Values estimated by a neural network for real and hypothetical materials.

compound; symmetry; system; method; result
Ti2SiC; P63/mmc; (10-10) surface; ML-RPBE; E_ads(N) from RPBE -1.00 eV
Fe3Ga4(4 0 -3); C2/m, no. 12; -; ML-r2SCAN meta-GGA; H adsorption energy (r2SCAN) -0.43 eV
Mg54Ag17; Immm; (141) surface; ML-RPBE; E_ads(H) from RPBE -0.15 eV
C2CeTh(0001); R-3m, no. 166; -; ML-RPBE; HCOO adsorption energy using the revised PBE functional of Hammer, Hansen and Nørskov -2.81 eV
Fe13Ir3(2 2 1); P4/mmm, no. 123; -; ML-RPBE; OH adsorption energy using the revised PBE functional of Hammer, Hansen and Nørskov -0.68 eV
LiTi(0 0 1); Cmme, no. 67; -; ML-r2SCAN meta-GGA; H adsorption energy (r2SCAN) -0.62 eV
As4Mn3Mo3(0 1 1); Amm2, no. 38; -; ML-r2SCAN meta-GGA; H adsorption energy (r2SCAN) -0.72 eV
GaPaPt(1 1 1); F-43m, no. 216; -; ML-r2SCAN meta-GGA; H adsorption energy (r2SCAN) -0.58 eV
CrNdS3(2 0 1); Pnma, no. 62; -; ML-RPBE; E_ads(N) from RPBE 1.51 eV
Au2Ba3Ga6La3Zr2(0 1 0); Cmcm, no. 63; -; an ML model of the study of adsorption in HSE06+D4 (starting from r2SCAN's structures); CO adsorption energy (HSE06+D4) -1.42 eV
B12Bi2Hf8In3Ti(10-10); P3m1, no. 156; -; an ML model of the study of adsorption in HSE06+D4 (starting from r2SCAN's structures); HSE06-D4 E_ad of H -0.98 eV
CuTe(0 0 1); Cmcm, no. 63; -; ML-RPBE; E_ads(Cl) from RPBE 0.31 eV
Mg4PdPt(2 1 1); I422, no. 97; -; ML-RPBE; CO adsorption energy using the revised PBE functional of Hammer, Hansen and Nørskov -0.72 eV
Al2Mg2O5(0 1 0); Ima2, no. 46; -; an ML model of the study of adsorption in HSE06+D4 (starting from r2SCAN's structures); HSE06-D4 E_ad of H 0.31 eV
AsB2Ni5Sn2(1 1 0); P4/mbm, no. 127; -; ML-r2SCAN meta-GGA; H adsorption energy (r2SCAN) -0.29 eV
CsIO3; I4cm; (101) surface; an ML model of the study of adsorption in HSE06+D4 (starting from r2SCAN's structures); HSE06-D4 E_ad of H 0.21 eV
Mo2Fe21C6; Fm-3m; (111) surface; ML-RPBE; E_ads(H) from RPBE -0.61 eV
MgRh3(1 1 1); Pm-3m, no. 221; -; ML-r2SCAN meta-GGA; S adsorption energy (r2SCAN) -2.40 eV
NiO16Pb4Rb8Zn3(1 0 0); I-4, no. 82; -; ML-RPBE; E_ads(O) from RPBE 2.33 eV
CaInPd(0 0 1); Cmmm, no. 65; -; ML-RPBE; CH3 adsorption energy using the revised PBE functional of Hammer, Hansen and Nørskov 0.80 eV
HfO2; P42/nmc; (101) surface; ML-RPBE; E_ads(N) from RPBE 2.04 eV
CuMn2Pt5(1 0 0); Cmmm, no. 65; -; ML-r2SCAN meta-GGA; N adsorption energy (r2SCAN) 0.29 eV
HfNi2Si2(0 0 1); I4/mmm, no. 139; -; ML-RPBE; E_ads(C) from RPBE 1.75 eV
CuIr2Ti(1 1 1); P4/mmm, no. 123; -; ML-r2SCAN meta-GGA; F adsorption energy (r2SCAN) -1.19 eV